Machine-learning estimates for possibly hypothetical materials.

We ran ML-r2SCAN on Sr4AuAg3 (P-3) and found that its transverse sound velocity is 1.57 km/s.